Neural-network predictions for known or invented materials:

[ML-DFT (r2SCAN)] monoclinic MnGaB8 [P2/m, monoclinic]: ρ = 4.12 g cm⁻³
[ML-DFT (r2SCAN)] ZnCr3IrW3 [R-3m]: ρ = 14.4 g cm⁻³
[ML-DFT (r2SCAN)] tetragonal TiTaN [P4/mmm, tetragonal]: ρ = 10.6 g cm⁻³
[ML-DFT (r2SCAN)] cubic Ni5PdS8 [F-43m, cubic]: ρ = 5.03 g cm⁻³
[ML-r²SCAN+rVV10] hexagonal CuPdAs [P6_3/mmc, hexagonal]: ρ = 9.2 g cm⁻³
[ML-DFT (PBEsol)] trigonal Ce5HfSc3Si4C4 [P-3m1, trigonal]: ρ = 6.12 g cm⁻³
[ML-r²SCAN+rVV10] orthorhombic C12H8IrNO2 [Fdd2, orthorhombic]: ρ = 2.46 g cm⁻³
[ML-DFT (r2SCAN)] rhombohedral Ca3Bi2Al2O3 [R32, rhombohedral]: ρ = 4.87 g cm⁻³